Predictions of a model fitted to DFT (not first-principles results)

When Si as a dilute alloying solute in tellurium (Te) in R-3m is calculated with ML-r²SCAN+rVV10, the impurity solution energy relative to its pure element is 0.3 eV.

We ran ML-DFT (r2SCAN) on Zn$_2$SnS$_3$ in R3m and found that its B$_0$ is 56 GPa.

When Hf$_2$ZrGe in Cmcm is calculated with ML-DFT (r2SCAN), the ω$_p$ is 3.3 eV.

We ran ML-DFT (r2SCAN) on RhCuGa$_2$Al in I-4m2 and found that its ω$_p$ is 5.8 eV.

When the (0001) face of YAu$_3$O$_3$ in P6$_3$/mmc (from the bulk band edges) is calculated with ML-DFT (r2SCAN), the IP is 5.7 eV.

We ran ML-DFT (r2SCAN) on FeHF3 in P21/c and found that its hole mass is 48 mₑ.

We ran ML-DFT (r2SCAN) on the (11-20) surface of Zn2Ga2In2As4SeS in P3m1 and found that its IP is 5.3 eV.

When a Ga-site vacancy (VGa) in InGaP$_2$ in P-4m2 is calculated with ML-hybrid DFT (HSE06) (remark: further charges may be stable), the (+/0) CTL above the VBM is 1.0 eV.